## Ba1 F8 Li2 Th1 in I-4, tetragonal
ML-r²SCAN with spin–orbit coupling results
conduction spin splitting: 13.1 meV